Estimated by a model fitted to DFT

1. cubic C(111) on top of PrOI(001): ML-predicted r2SCAN+rVV10 interface separation energy 0.4 J m⁻²
2. Ti5Te4(110) on top of YGe(111): ML-predicted r2SCAN+rVV10 interface separation energy 1 J m⁻²
3. ScPd3(110) on top of trigonal Si3N4(10-10): ML-predicted r2SCAN+rVV10 (remark: this method failed a lab check: work of separation) interface separation energy 3.1 J m⁻²
4. LaCuO2(01-12) on top of SrTiO3(100): ML-predicted r2SCAN+rVV10 interface separation energy 1.6 J m⁻²
5. HfSi(210) on top of Nb3Se4(10-10): ML-predicted r2SCAN+rVV10 interface separation energy 1.5 J m⁻²
6. I41md TaP(001) on Fm-3m Ni(110): ML-predicted r2SCAN+rVV10 interface separation energy 4.9 J m⁻²
7. Sb2Te(0001) on top of TiTc(100): ML-predicted r2SCAN+rVV10 interface separation energy 3 J m⁻²
8. Pm-3m YbIn(111) on R-3m B6P(0001): ML-predicted r2SCAN+rVV10 (remark: this method failed a lab check: work of separation) interface separation energy 2.9 J m⁻²
9. Cd(0001) on top of rhombohedral perovskite-type LaAlO3(10−10): ML-predicted r2SCAN+rVV10 (remark: this method failed a lab check: a work of adhesion's change between two substrates) work of interfacial separation per unit area 0.5 J m⁻²
10. Pt(110) on top of Os(0001): ML-predicted r2SCAN+rVV10 interface separation energy 4.6 J m⁻²
11. KHgF3(100) on top of Nd2O3(0001): ML-predicted r2SCAN+rVV10 interface separation energy 2 J m⁻²
12. ZnFe2O4(100) on top of SnF3(100): ML-predicted r2SCAN+rVV10 interface separation energy 1.5 J m⁻²
13. TaGe2(10-11) on top of FePt(100): ML-predicted r2SCAN+rVV10 interface separation energy 3.9 J m⁻²
14. Al3Sc(111) on Y2Si2O7(111) (thortveitite structure): ML-predicted r2SCAN+rVV10 (remark: this method failed a lab check: a work of adhesion's change between two substrates) work of interfacial separation per unit area 1 J m⁻²
15. Hf(0001) on top of TiO2(001) (anatase type): ML-predicted r2SCAN+rVV10 (remark: this method failed a lab check: a work of adhesion's change between two substrates) work of interfacial separation per unit area 2.7 J m⁻²
16. PtP2(110) on top of ZnV2O6(201): ML-predicted r2SCAN+rVV10 interface separation energy 0.8 J m⁻²